Compound, Method, Remark, Work of separation [J m-2]
tetragonal BaTiO3(100)/SrHgO2(101) (Pnma), ML-r²SCAN+rVV10, this method failed a lab check, 1.33
I41md NbAs(101) on P-3m1 Sm2O2S(01-11), ML-r²SCAN+rVV10, this method failed a lab check, 1.20
orthorhombic LaFeO3(100)/cubic CdTe(110), ML-r²SCAN+rVV10, this method failed a lab check, 0.56
monoclinic V2Se9(110)/cubic MgO(100), ML-r²SCAN+rVV10, this method failed a lab check, 0.29
R-3m Pt2Te3(0001) on I41/amd LuPO4(100), ML-r²SCAN+rVV10, this method failed a lab check, 0.36
orthorhombic YBO3(100)/cubic Au(100), ML-r²SCAN+rVV10, this method failed a lab check, 0.96
orthorhombic SrCaSi(001)/cubic RbI(100), ML-r²SCAN+rVV10, this method failed a lab check, 0.37
hexagonal GaS(0001)/cubic GaN(100), ML-r²SCAN+rVV10, this method failed a lab check, 0.79
orthorhombic Tl2BeF4(001)/orthorhombic CsPbBr3(010), ML-r²SCAN+rVV10, this method failed a lab check, 0.41
Fm-3m Ir(111) on I4/mcm W5Si3(101), ML-r²SCAN+rVV10, this method failed a lab check, 5.45
hexagonal Cd(0001)/orthorhombic LaYO3(100), ML-r²SCAN+rVV10, this method failed a lab check, 0.73
monoclinic CuAl(11-2)/cubic GeTe(110), ML-r²SCAN+rVV10, this method failed a lab check, 1.35
hexagonal NbN(10-10)/hexagonal MoTe2(0001), ML-r²SCAN+rVV10, this method failed a lab check, 0.45
Fm-3m Ac(100) on F-43m CdS(110), ML-r²SCAN+rVV10, this method failed a lab check, 2.00
cubic RbMnF3(100)/hexagonal WSe2(0001), ML-r²SCAN+rVV10, this method failed a lab check, 0.39
hexagonal TiB2(0001)/cubic NaI(100), ML-r²SCAN+rVV10, this method failed a lab check, 0.77
orthorhombic Ca2Sn(100)/rhombohedral CaSnF6(11-20), ML-r²SCAN+rVV10, this method failed a lab check, 2.20
P-6m2 GaSe(0001) on R-3m Bi2GeTe4(0001), ML-r²SCAN+rVV10, this method failed a lab check, 0.23
trigonal Li2ZrF6(10-10)/tetragonal ZrGeO4(001), ML-r²SCAN+rVV10, this method failed a lab check, 0.67
orthorhombic Sr2Nb2O7(010)/trigonal HfS2(0001), ML-r²SCAN+rVV10, this method failed a lab check, 0.33
cubic Li(110)/orthorhombic Ag3Sn(100), ML-r²SCAN+rVV10, this method failed a lab check, 1.63
hexagonal Re(10-10)/tetragonal CaO2(001), ML-r²SCAN+rVV10, this method failed a lab check, 6.03
Fm-3m PbTe(111) on P63/mmc InSe(0001), ML-r²SCAN+rVV10, this method failed a lab check, 0.23
trigonal La2O3(0001)/tetragonal TeO2(100), ML-r²SCAN+rVV10, this method failed a lab check, 0.73